Estimates, from a fitted model

The reference value for the ML-estimated Debye temperature of SrPtPb0.8Sn3.2 is 200 K.

The reference value for the ML-estimated Debye temperature of CeAl5Rh is 403 K.

The reference value for the ML-estimated Debye temperature of Ca5Sn2As6 is 284 K.

The reference value for the ML-estimated Debye temperature of OSeSi is 317 K.

The reference value for the ML-estimated Debye temperature of CaCu is 288 K.

The reference value for the ML-estimated Debye temperature of tetragonal SeRu2As2 (No. 139) is 386 K.

The reference value for the ML-estimated Debye temperature of Mo4SiPt4 is 321 K.

The reference value for the ML-estimated Debye temperature of AsRuSe is 427 K.

The reference value for the ML-estimated Debye temperature of Ba2Mg3Co4As6 is 291 K.

The reference value for the ML-estimated Debye temperature of Mg4Ag7As6 is 173 K.